Machine-learning estimates, not calculations

* cubic Cu(100)/cubic LaBi(100): ML-predicted r2SCAN+rVV10 work of separation (WoS) 1.67 J/m²
* tetragonal SnO2(101)/rhombohedral In6WO12(0001): ML-predicted r2SCAN+rVV10 work of separation (WoS) 1.37 J/m²
* orthorhombic CrB4(001)/cubic Ag(110): ML-predicted r2SCAN+rVV10 work of separation (WoS) 2.19 J/m²
* cubic LuPd(100)/hexagonal InGaO3(10-12): ML-predicted r2SCAN+rVV10 (remark: this method failed a lab check: work of separation) work of separation (WoS) 4.48 J/m²
* tetragonal CuGaS2(110)/cubic CdF2(110): ML-predicted r2SCAN+rVV10 work of separation (WoS) 1.12 J/m²
* Fm-3m Au(100) on Cmcm InPO4(011): ML-predicted r2SCAN+rVV10 (remark: this method failed a lab check: work of separation) work of separation (WoS) 0.84 J/m²
* cubic Pt(100)/hexagonal CuScO2(11-20): ML-predicted r2SCAN+rVV10 (remark: this method failed a lab check: work of separation) work of separation (WoS) 1.71 J/m²
* cubic Na2O(110)/hexagonal MoS2(0001): ML-predicted r2SCAN+rVV10 work of separation (WoS) 0.42 J/m²
* Cu(001) on S-ended Ti2SC(0001) (211 MAX structure): ML-predicted r2SCAN+rVV10 (remark: this method has passed no lab check, and failed one on pairs that react) interfacial cleavage energy 2.07 J/m²
* cubic Fe(110)/cubic TbZn(110): ML-predicted r2SCAN+rVV10 work of separation (WoS) 3.37 J/m²
* cubic PrCd(100)/cubic AgSbF6(110): ML-predicted r2SCAN+rVV10 (remark: this method failed a lab check: work of separation) work of separation (WoS) 4.95 J/m²
* tetragonal Sr3SiO5(101)/rhombohedral Bi2Se3(0001): ML-predicted r2SCAN+rVV10 work of separation (WoS) 0.58 J/m²
* Os(0001) coating on Al-terminated Ti3AlC2(0001) (312 MAX structure): ML-predicted r2SCAN+rVV10 (remark: this method has passed no lab check, and failed one on pairs that react) interfacial cleavage energy 4.44 J/m²
* cubic Mo3Ge(111)/cubic K2SnCl6(111): ML-predicted r2SCAN+rVV10 (remark: this method failed a lab check: work of separation) work of separation (WoS) 1.79 J/m²
* tetragonal Mo3B2(201)/tetragonal Bi2O2Te(103): ML-predicted r2SCAN+rVV10 (remark: this method failed a lab check: work of separation) work of separation (WoS) 1.96 J/m²
* trigonal HfTe2(0001)/cubic SrHg(110): ML-predicted r2SCAN+rVV10 work of separation (WoS) 0.98 J/m²